# Predictions of a model fitted to DFT for real and hypothetical materials (not calculations)

crystal  space group  method  formation energy [eV/atom]
ScAu$_{2}$Zn$_{4}$  P4$_{2}$/mnm, #136  ML-r²SCAN  -0.38
KZrF$_{5}$·H$_{2}$O  P2$_{1}$/c, #14  ML-r2SCAN0  -3.06